Surrogate-model predictions

ML-estimated r²SCAN+rVV10 run on R-3m RbHoSe2(10-14)/I-42d CuGaS2(101) interface finished: work of separation = 0.6 J/m2
ML-estimated r²SCAN+rVV10 run on P4/mbm YB4(001)/Pna21 ZnSiN2(010) interface (remark: this method failed a lab check: work of separation) finished: work of separation = 2.94 J/m2
ML-estimated r²SCAN+rVV10 run on I4/mmm ZrAl3(101)/R-3m Ba3Nb2O8(01-12) interface (remark: this method failed a lab check: work of separation) finished: work of separation = 1.04 J/m2
ML-estimated r²SCAN+rVV10 run on I4/mmm La2BiO2(103) on P42/mnm RuO2(110) finished: work of separation = 2 J/m2
ML-estimated r²SCAN+rVV10 run on I41/a BaMoO4(101)/Pnma SrZnO2(001) interface finished: work of separation = 0.84 J/m2
ML-estimated r²SCAN+rVV10 run on C2/m Ga2O3(100)/P21/c Pb2O3(10-1) interface finished: work of separation = 0.71 J/m2
ML-estimated r²SCAN+rVV10 run on P42/mnm RuO2(100)/Pm-3m TlCl(110) interface (remark: this method failed a lab check: work of separation) finished: work of separation = 0.57 J/m2
ML-estimated r²SCAN+rVV10 run on P6/mmm LaGa2(0001)/Fm-3m HgPo(100) interface finished: work of separation = 2.43 J/m2
ML-estimated r²SCAN+rVV10 run on Pnnm PtO2(010)/I4/mmm Cs2HgO2(001) interface finished: work of separation = 0.64 J/m2
ML-estimated r²SCAN+rVV10 run on P63/mmc PtSn(10-10)/P63/mcm Hf5Si3(10-10) interface finished: work of separation = 3.17 J/m2
ML-estimated r²SCAN+rVV10 run on Fm-3m ScS(100) on P42/n Hf3Ge(100) finished: work of separation = 2.25 J/m2
ML-estimated r²SCAN+rVV10 run on I-42d AgGaS2(101) on P4/nmm BaHfN2(001) finished: work of separation = 0.73 J/m2